Surrogate-model predictions

wurtzite GaN (space group P63mc), one Be atom in an interstitial position as a nearest neighbour of a single Ga vacancy
functional: ML-predicted HSE06
complex binding energy, v_Ga(-3) + Be_i(+2) → v_Ga–Be_i(-1): 5.42 eV

monoclinic HfO2 (space group P21/c), substitutional C on the O site adjacent to Cr at an interstitial site
functional: surrogate HSE06
binding energy (positive if they attract) (Fermi level at mid-gap): 2.25 eV

rutile GeO2 (space group P42/mnm), Be on Ge's site next to interstitial N
functional: ML-estimated HSE06
pair binding energy (Be_Ge(-2) + N_i(+1) → Be_Ge–N_i(-1)): 2.11 eV

beta-Si3N4, In on Si's site next to Zn on Si's site
functional: estimated HSE06
reaction energy gain for In_Si(-1) + Zn_Si(0) → In_Si–Zn_Si(-1): 0.37 eV

silicon, complex of the Mn_i defect and Pd occupying one Si site at nearest-neighbour separation
functional: surrogate HSE06
complex binding energy, Pd_Si(-1) + Mn_i(+1) → Pd_Si–Mn_i(0): 1.46 eV

diamond-cubic Ge, extra Ni atom between lattice sites as a nearest neighbour of a single Cl atom replacing Ge
functional: estimated HSE06
binding energy (positive if they attract) (Fermi level at mid-gap): 0.52 eV

α-Al2O3, complex of a Ca_Al substitution and Fe on the Al site
functional: ML-HSE06
remark: shallow levels aren't counted
thermodynamic charge transition level (-1/-2) from the valence band: 4.8 eV

α-quartz SiO2 (space group P3221), Fe_i-H_i complex
functional: ML-HSE06
charge-conserving binding energy for Fe_i(+1) + H_i(+1) → Fe_i–H_i(+2): -1.15 eV

BAs (space group F-43m), vacancy-mediated Ti diffusion, zinc-blende, on B's site, paired with a vacancy of B, charge -1
functional: ML-r2SCAN
migration enthalpy: 3.58 eV

HfZrO4 (space group Pc), Si_Hf-Cu_i complex, an ordered alloy
functional: surrogate HSE06
binding energy of the complex formed via Si_Hf(+1) + Cu_i(+2) → Si_Hf–Cu_i(+3): 0.81 eV

rutile TiO2, Pd atom at an interstitial site with charge 0
functional: ML-predicted HSE06
activation energy for migration: 0.72 eV

3C-SiC, Ge_Si substitutional defect in the first coordination shell of Ni substituting for Si
functional: ML-estimated HSE06
remark: shallow levels aren't counted
energy of the +1/0 transition below the conduction band bottom: 2.11 eV